Predictions of a model fitted to DFT for known or invented materials (not simulated directly):

## triclinic Sb$_4$SnF$_{22}$ (P1)
ML-DFT-HSE06 results
estimated band gap E$_g$: 4.93 eV

## RbCuMnCl5 (C2/c)
ML-DFT-HSE06 results
estimated band gap E$_g$: 1.12 eV

## trigonal CsRbSn$_2$P$_2$ (P3m1)
ML-DFT-HSE06 results
estimated band gap E$_g$: 1.09 eV

## orthorhombic CdSbB (I2$_1$2$_1$2$_1$)
ML-HSE06+D3 results
estimated band gap E$_g$: 0.03 eV

## anti-bixbyite calcium nitride
ML-GW (G₀W₀@r²SCAN) results
estimated band gap E$_g$: 2.27 eV

## monoclinic Cs$_6$UCoCl$_{11}$ (Cm)
ML-DFT-HSE06 results
estimated band gap E$_g$: 3.09 eV

## monoclinic VZn$_7$Te$_{11}$Au$_3$ (P2$_1$/m)
ML-HSE06 with spin-orbit coupling results
estimated band gap E$_g$: 0.53 eV

## rhombohedral CaPu$_3$Br$_8$ (R-3m)
ML-DFT-HSE06 results
estimated band gap E$_g$: 0.00 eV

## monoclinic Bi$_2$CaSnO$_6$ (P2$_1$/c)
ML-G0W0 with spin-orbit coupling results
estimated band gap E$_g$: 4.14 eV

## hexagonal Hf$_6$CrBi$_2$ (P-62m)
ML-DFT-HSE06 results
estimated band gap E$_g$: 0.00 eV

## triclinic C$_4$H$_6$CaO$_6$ (P-1)
ML-DFT-HSE06 results
estimated band gap E$_g$: 6.12 eV

## ZrOS (P4/nmm)
ML-G0W0 with spin-orbit coupling results
estimated band gap E$_g$: 1.76 eV

## NaZr2Sn3 (Fddd)
ML-DFT-HSE06 results
estimated band gap E$_g$: 0.00 eV

## K3CdPu2O9 (Cm)
ML-DFT-HSE06 results
estimated band gap E$_g$: 2.26 eV

## triclinic C$_7$H$_{11}$FB$_2$OS (P-1)
ML-DFT-HSE06 results
estimated band gap E$_g$: 4.73 eV

## ZnInTaO6 (P42nm)
ML-DFT-HSE06 results
estimated band gap E$_g$: 2.15 eV